Formula, Symmetry, Method, Result
lithium manganese antimonide LiMn4Sb12, "I41/acd, #142", ML-r²SCAN, theoretical density 6.68 g/cm^3
SrCuGe4O10, "P4/ncc, #130", ML-r2SCAN shifted to the HSE06 gap, refractive index for 589 nm light polarised normal to the c axis 1.70
Ba2AcLi5S6, C2/m, ML-r2SCAN shifted to the HSE06 gap, optical absorption edge at 10 μm⁻¹ (direct transitions only) 4.29 eV
CoRuIrPb intermetallic, "F-43m, #216", ML-r²SCAN, K 184 GPa